Estimated by a model fitted to DFT

ML-DFT-HSE06 run on ordered Hf0.5Zr0.5O2 in Pc, Be incorporated on the Hf sublattice adjacent to Na incorporated on the Zr sublattice, compositionally ordered alloy (remark: shallow levels aren't counted) finished: donor level (1+/0) above E_v = 0.78 eV
surrogate DFT-HSE06 run on zinc-blende Si0.5Ge0.5, Br incorporated on the Si sublattice adjacent to P incorporated on the Si sublattice, compositionally ordered alloy finished: association energy for Fermi energy at mid-gap (energy cost of separating the pair) = 0 eV
estimated DFT-HSE06 run on cubic diamond (carbon), substitutional Zn atom adjacent to an interstitial Cr atom finished: association energy for Zn(C)^{0} + Cr(i)^{1+} -> (Zn(C)–Cr(i))^{1+} (energy cost of separating the pair) = 4.83 eV
ML-predicted DFT-HSE06 run on HfO2 (hafnium(IV) oxide) in Pca21, In incorporated on the Hf sublattice adjacent to Sr incorporated on the Hf sublattice finished: association energy for In(Hf)^{0} + Sr(Hf)^{1+} -> (In(Hf)–Sr(Hf))^{1+} (energy cost of separating the pair) = 0.52 eV
ML-predicted DFT-HSE06 run on rutile titanium(IV) oxide, I incorporated on the O sublattice adjacent to Sn incorporated on the Ti sublattice finished: association energy for I(O)^{3+} + Sn(Ti)^{0} -> (I(O)–Sn(Ti))^{3+} (energy cost of separating the pair) = -0.14 eV
ML-estimated DFT-HSE06 run on bixbyite diindium trioxide in Ia-3, Y incorporated on the In sublattice adjacent to an interstitial Fe atom (remark: shallow levels aren't counted) finished: donor level (1+/0) below E_c = 0.03 eV
surrogate DFT-HSE06 run on β-gallium sesquioxide in C2/m, Na incorporated on the Ga sublattice adjacent to S incorporated on the O sublattice (remark: shallow levels aren't counted) finished: transition level (0/2−) above E_v = 2.49 eV
ML-DFT-HSE06 run on CuAu-I ordered InGaAs2 in P-4m2, Cl on As's site next to a vacancy of As, an ordered alloy finished: association energy for Cl(As)^{1+} + v(As)^{1+} -> (Cl(As)–v(As))^{2+} (energy cost of separating the pair) = 0.04 eV
estimated DFT-r2SCAN run on MgO in Fm-3m, As migration by the interstitial mechanism, rock-salt, charge +1 finished: migration barrier = 0.75 eV
estimated DFT-HSE06 run on beta-carborundum, Bi incorporated on the Si sublattice adjacent to Se incorporated on the Si sublattice finished: association energy for neutral pair from neutral constituents (energy cost of separating the pair) = 0.08 eV
ML-predicted DFT-HSE06 run on wurtzite ZnO in P63mc, In on Zn's site next to interstitial Cu (remark: shallow levels aren't counted) finished: triple donor level (3+/2+) above E_v = 0.32 eV
surrogate DFT-HSE06 run on θ-aluminum(III) oxide in C2/m, Cl incorporated on the O sublattice adjacent to W incorporated on the Al sublattice (remark: shallow levels aren't counted) finished: donor level (1+/0) above E_v = 4.94 eV
ML-predicted DFT-HSE06 run on sinoite (disilicon dinitride oxide), Na incorporated on the Si sublattice adjacent to O on the N site finished: association energy for neutral pair from neutral constituents (energy cost of separating the pair) = 6.07 eV
ML-predicted DFT-HSE06 run on 2H-moly disulfide, Al incorporated on the Mo sublattice adjacent to Se incorporated on the S sublattice finished: association energy for Al(Mo)^{2-} + Se(S)^{0} -> (Al(Mo)–Se(S))^{2-} (energy cost of separating the pair) = 0.03 eV
ML-estimated DFT-HSE06 run on ceria (ceric oxide), C incorporated on the O sublattice adjacent to an interstitial Mn atom finished: association energy for C(O)^{2+} + Mn(i)^{1+} -> (C(O)–Mn(i))^{3+} (energy cost of separating the pair) = 1.43 eV
ML-DFT-HSE06 run on 2H-tungsten(IV) selenide, In incorporated on the W sublattice adjacent to Sn incorporated on the W sublattice (remark: shallow levels aren't counted) finished: acceptor level (0/1−) above E_v = 0.28 eV
surrogate DFT-HSE06 run on monoclinic ZrO2 in P21/c, Al on Zr's site next to P on Zr's site finished: association energy for neutral pair from neutral constituents (energy cost of separating the pair) = 4.18 eV
surrogate DFT-HSE06 run on rutile germanium(IV) oxide, Ba incorporated on the Ge sublattice adjacent to Se incorporated on the O sublattice finished: association energy for neutral pair from neutral constituents (energy cost of separating the pair) = 1.81 eV
surrogate DFT-HSE06 run on β-trisilicon tetranitride in P63/m, Cd incorporated on the Si sublattice adjacent to Mn incorporated on the Si sublattice finished: association energy for Fermi energy at mid-gap (energy cost of separating the pair) = -0.38 eV
ML-estimated DFT-HSE06 run on CaF2 (calcium difluoride) in Fm-3m, N incorporated on the F sublattice adjacent to Sc incorporated on the Ca sublattice (remark: shallow levels aren't counted) finished: triple donor level (3+/2+) above E_v = 1.68 eV
surrogate DFT-HSE06 run on wurtzite AlN in P63mc, As on N's site next to Ge on Al's site (remark: shallow levels aren't counted) finished: triple donor level (3+/2+) above E_v = 0.04 eV
ML-predicted DFT-HSE06 run on LaAlO3 (lanthanum aluminium oxide) in R-3c, Zr(i) diffusion, rhombohedral, 2+ charge state finished: migration barrier = 1.83 eV
estimated DFT-HSE06 run on zinc-blende InP in F-43m, P on In's site next to interstitial Cu finished: association energy for P(In)^{0} + Cu(i)^{1+} -> (P(In)–Cu(i))^{1+} (energy cost of separating the pair) = 0.72 eV
ML-estimated DFT-HSE06 run on cubic scandium sesquioxide in Ia-3, Cl incorporated on the O sublattice adjacent to Zr incorporated on the Sc sublattice finished: association energy for Cl(O)^{1+} + Zr(Sc)^{1+} -> (Cl(O)–Zr(Sc))^{2+} (energy cost of separating the pair) = -0.27 eV
surrogate DFT-HSE06 run on zinc-blende ZnSe in F-43m, N on Se's site next to interstitial Cr finished: association energy for Fermi energy at the conduction band edge (energy cost of separating the pair) = 0.15 eV
ML-DFT-HSE06 run on GaAs (gallium monoarsenide), As on the Ga site adjacent to a missing As atom (remark: shallow levels aren't counted) finished: double donor level (2+/1+) above E_v = 0.16 eV
ML-estimated DFT-HSE06 run on La2O3 (lanthanum sesquioxide) in P-3m1, O-vacancy-assisted migration of O-site S, hexagonal, 2- charge state finished: migration barrier = 2.98 eV
ML-DFT-HSE06 run on cubic boron nitride, C incorporated on the N sublattice adjacent to Zn incorporated on the B sublattice (remark: shallow levels aren't counted) finished: double donor level (2+/1+) above E_v = 0.38 eV
ML-predicted DFT-HSE06 run on Ge (germanium), substitutional In atom adjacent to a substitutional Mg atom finished: association energy for In(Ge)^{1-} + Mg(Ge)^{2-} + 2 h⁺ -> (In(Ge)–Mg(Ge))^{1-} (energy cost of separating the pair) = 0.09 eV
ML-predicted DFT-HSE06 run on wurtzite GaN in P63mc, Si on Ga's site next to interstitial C finished: association energy for Fermi energy at mid-gap (energy cost of separating the pair) = 0.07 eV
ML-estimated DFT-r2SCAN run on Y3Al5O12 (yttrium aluminium garnet) in Ia-3d, Hf(i) diffusion, garnet, 2+ charge state finished: migration barrier = 1.26 eV
estimated DFT-HSE06 run on zinc-blende GaP in F-43m, Zr on Ga's site next to a vacancy of Ga finished: association energy for neutral pair from neutral constituents (energy cost of separating the pair) = 2.05 eV